Surrogate-model predictions

- α-Al2O3, Zn at a site normally held by Al as a nearest neighbour of Ta occupying one Al site: ML-HSE06 (remark: shallow levels aren't counted) E(-2/-3) − E_VBM 7.83 eV
- C (Fd-3m), +2 state of interstitially diffusing Mo, diamond-cubic: ML-HSE06 long-range migration barrier 3.1 eV